Machine-learning estimates for real and hypothetical materials (not calculations).

When the (001) HoPd5As surface (P4/mmm) is calculated with ML-r²SCAN, the surface energy σ is 1.18 J/m².
When beryllium silicon nitride (BeSiN2) (Cm) is calculated with ML-r²SCAN, the mh is 1.19 m0.
We ran ML-r²SCAN on Y4CdS2 (Cmcm) and found that its room-temperature resistivity is 83 μΩ cm.
We ran ML-r2SCAN+rVV10 on CuI(110) [F-43m] covered by GaP(111)B [F-43m] (remark: this method failed a lab check) and found that its work of separation W_sep is 0.85 J/m².
We ran ML-r2SCAN+rVV10 on LiCdGaS3 (Cc) (temperature: 300) and found that its isotopically pure average lattice thermal conductivity at 300 K (r2SCAN, BTE) is 5.7 W m-1 K-1.
We ran ML-r2SCAN with HSE06 band edges on a N(O) center in hafnium orthosilicate (HfSiO4) (I41/a) (remark: further charges may be stable) and found that its (0/−) level relative to the valence band maximum is 2.53 eV.
When SrMg(100) [Pm-3m] on a La2SiO5(100) [P21/c] substrate is calculated with ML-r2SCAN+rVV10 with HSE06 band edges (remark: this method failed a lab check), the electron injection barrier is 1.34 eV.
We ran ML-r2SCAN+rVV10 with HSE06 band edges on β-gallia-structured Ga2O3(010) covered by Os(0001) and found that its electron injection barrier is 1.16 eV.
We ran ML-r2SCAN+U on the (010) Ta5In2Co3O20 surface (Cc) (from the bulk band edges) and found that its E_vac − E_VBM is 7.45 eV.
When a v(F) center in ordered Ga0.5Al0.5F3 (Imma) is calculated with ML-DD-RSH-CAM (remark: further charges may be stable), the (0/−) level relative to the valence band maximum is 9.34 eV.
We ran ML-r²SCAN on a film of CaNb on amorphous HfO2 (remark: a learned potential made the glass; this method failed a lab check) and found that its gate electrode EWF is 3.24 eV.
When glassy Si17.6Ge9.9B8Ca2.7O45.7N16.1 is calculated with ML-r2SCAN+rVV10 (remark: a learned potential made the glass), the E_form is -2.08 eV atom⁻¹.
We ran ML-r²SCAN on LiSrN (P42/mmc) and found that its elastic shear modulus is 28.1 GPa.
We ran ML-r²SCAN on Mg5Zn6InCu2Ag4 (I4mm) and found that its estimated band gap Eg is 0.00 eV.
When Sc15MnTe12Se9 (P4/nmm) is calculated with ML-r²SCAN, the intraband plasma frequency is 1.92 eV.
When Y3Mg2Au4 (Amm2) is calculated with ML-r²SCAN, the estimated band gap Eg is 0.00 eV.
When Cr2Al3Si (P63/mmc) is calculated with ML-r²SCAN, the intraband plasma frequency is 2.63 eV.
We ran ML-r²SCAN on Fe2Ni9Zn (P4/mmm) and found that its intraband plasma frequency is 5.48 eV.
We ran ML-HSE06 on ZnBeGeO4 (R-3) and found that its estimated band gap Eg is 5.04 eV.
When Li2BaS2 (P-3m1) is calculated with ML-r²SCAN, the static k value is 10.2.
We ran ML-r2SCAN+rVV10 on Ca2Al2O5(010) [Ima2] covered by FeNi3(110) [Pm-3m] (remark: this method failed a lab check) and found that its work of separation W_sep is 1.89 J/m².
When La-ended La2SiO5(010) covered by NiAl(110) is calculated with ML-r2SCAN+rVV10 (remark: this method failed a lab check), the work of separation W_sep is 1.00 J/m².
When Hg0.125Cd0.875Te/CdTe on Zn0.1875Cd0.8125Te(001) is calculated with ML-HSE06 + spin-orbit coupling (remark: this method failed a lab check), the barrier height for holes going from the first layer to the second layer is 0.08 eV.
We ran ML-r²SCAN on Li3Au3Ta2Se8 (R3m) (temperature: 300) and found that its isotopically pure average lattice thermal conductivity at 300 K (r2SCAN, BTE) is 0.89 W m-1 K-1.